Estimated by a model fitted to DFT

crystal & symmetry & system & functional & result \\
\hline
alpha-quartz silica & P3221, trigonal & Be_Si-Re_Si & surrogate HSE & binding energy of the complex for Be_Si′′ + Re_Si^• -> (Be_Si-Re_Si)′ (energy released on pairing) 2.49 eV \\
4H-SiC & P63mc & I on Si's site next to a vacancy of C & surrogate HSE & binding energy of the complex for I_Si′ + V_C^× -> (I_Si-V_C)′ (energy released on pairing) 4.41 eV \\
monoclinic HfO2 & P21/c & In on Hf's site next to P on O's site & ML-estimated HSE & binding energy of the complex for In_Hf′ + P_O′ -> (In_Hf-P_O)′′ (energy released on pairing) 0.23 eV \\
carbon & Fd-3m, cubic & K_i-O_i & ML-HSE & binding energy of the complex for K_i^• + O_i^× -> (K_i-O_i)^• (energy released on pairing) 0.98 eV \\
rutile titanium dioxide & P42/mnm, tetragonal & Hf_Ti-Cu_i & ML-estimated HSE & binding energy of the complex for neutral defects (energy released on pairing) 0 eV \\
theta-Al2O3 & C2/m & P on Al's site next to Ta on Al's site & surrogate HSE & binding energy of the complex for P_Al^•• + Ta_Al^• -> (P_Al-Ta_Al)^••• (energy released on pairing) -0.7 eV \\
beta-gallium(III) oxide & - & V_Ga-F_i & ML-estimated HSE & binding energy of the complex for V_Ga^• + F_i′ -> (V_Ga-F_i)^× (energy released on pairing) 1.86 eV \\
monoclinic zirconium dioxide & - & Ba_Zr-W_Zr & estimated HSE & binding energy of the complex for neutral defects (energy released on pairing) 4.46 eV \\
β-silicon nitride & - & Lu_Si-K_i & surrogate HSE & binding energy of the complex for Lu_Si^× + K_i^• -> (Lu_Si-K_i)^• (energy released on pairing) 0.52 eV \\
diamond cubic silicon & - & Ag_Si-C_i & surrogate HSE & binding energy of the complex for Ag_Si^× + C_i^• -> (Ag_Si-C_i)^• (energy released on pairing) 1.38 eV \\